Machine-learning estimates for possibly hypothetical materials.

With ML-r²SCANh, we obtain for CaAl2Si2O8 in P21 a predicted bandgap of 6.5 eV.
Calculations on the interface between YPd3 and InGaAs2 (110) with ML-r2SCAN yield an energy per unit interface area of 0.3 J m⁻².
With ML-r²SCAN+rVV10, we obtain for CaAgF3 in No. 8 a shear modulus of 14 GPa.
Calculations on the PtNi5Te4 (101) surface in No. 6 with ML-r2SCAN yield a surface energy γ of 0.4 J m⁻².
With ML-r²SCAN with HSE06 band edges, we obtain for the point defect Zr_{W} in AgBiW2O8 (silver bismuth tungstate) in No. 82 (in the growth that favours it most) (remark: further charges may be stable) a defect formation energy at mid-gap of 0.7 eV.
With ML-r2SCAN, we obtain for Mg3Co2V in No. 123 a formation energy of 0.1 eV per atom.
With ML-HSE06, we obtain for SnZnTeO6 in No. 149 an ε_inf of 3.8.
With ML-HSE06, we obtain for Rb3Cu4Ag2O7 in Fmm2 a predicted bandgap of 0.6 eV.
With ML-r²SCAN+rVV10 with HSE06 band edges, we obtain for the rhodium ditelluride/monolayer zirconium nitride chloride contact (remark: this method failed a lab check) an n-type Schottky barrier height of 0.5 eV.
With ML-HSE06 with spin–orbit coupling, we obtain for an In0.875Ga0.125As0.25P0.75/Ge1−xSnx (x = 0.125) heterostructure, strained to InP (001) (remark: this method failed a lab check) a CBM of Ge0.875Sn0.125 relative to In0.875Ga0.125As0.25P0.75 of -0.2 eV.
Calculations on a-Si–Zr–O–N (26.9 at.% Si, 8 at.% Zr, 55.3 at.% O and 9.8 at.% N) with ML-r²SCAN with HSE06's shift (remark: a learned potential made the glass; this method failed a lab check) yield a predicted optical band gap (Tauc) of 4.7 eV.
With ML-r2SCAN, we obtain for HfSrTeO6 in No. 14 a mh* of 8 m_e.